Estimates, from a fitted model

Columns: ML-estimated formation enthalpy [eV/atom]; ML-estimated volume per atom [Å³ per atom]; ML-estimated thermal conductivity [W/(m K)]; ML-estimated Debye temperature θ_D [K]; ML-estimated temperature of fusion [K]
BrAlNi2 | -0.60 16.09 21.2 240 1100
YC | -0.56 16.96 15.6 460 2300
Tb4Gd2O9 | -3.82 15.30 3.85 380 2500
SiH6O5 | -1.57 8.67 1.92 460 510
Rb2PdBr4 | -1.41 37.0 0.95 130 740
intermetallic Zr2Mg | -0.05 23.1 18.5 320 1400
NiPt2 | -0.07 13.78 74 300 1800
intermetallic HoZn5 | -0.36 17.28 34.6 350 1200
Cs2MgO2 (cesium magnesium oxide) | -1.96 22.2 1.14 210 1100
PrH3 | -0.60 10.88 4.58 390 1400
CsGaO2 | -2.12 18.28 3.14 290 1600
CaB2N2O9 | -1.52 11.54 2.37 430 780
Cu3AuSe2 | -0.16 17.57 0.65 180 1100
LiAlF4 (lithium aluminum fluoride) | -3.72 10.34 7.0 600 990
MgH6SeO7 [Pbca] | -1.31 9.56 1.58 410 610
CuCSI | 0.01 23.6 1.69 190 740
intermetallic YLu | -0.10 31.0 13.5 200 1700
Zr(TeO4)2 | -1.79 12.31 5.6 490 1500
MnNiF4 (manganese nickel fluoride) | -2.62 12.05 4.17 420 1300
KLi2InAgSn | -0.31 23.9 9.8 210 840
Rb2Cd3Cl8 | -1.65 27.9 0.76 170 750
NbBr (niobium bromide) | -0.70 23.4 4.11 190 1200
CaAlCuH7 (calcium aluminum copper hydride) | -0.19 9.39 2.95 530 820
Sc17Si4 | -0.50 22.2 3.37 400 1800
EuTeBr [P4/nmm] | -1.81 31.1 2.04 160 1200
BaLu2O4 | -3.64 15.05 2.51 360 2400
Sr8Al3 [P-1] | -0.13 40.9 0.83 190 920
Ca2Si8Ni5S22F2 | -1.02 19.68 1.92 320 1200
intermetallic CaV [Cmcm] | 0.16 26.8 29.9 260 1200
GeH2 | 0.15 14.25 7.9 240 290
CaFeSiO4F [C2/c] | -2.94 11.48 4.72 570 1500
intermetallic ZrPd6 | -0.50 15.32 33.1 310 1700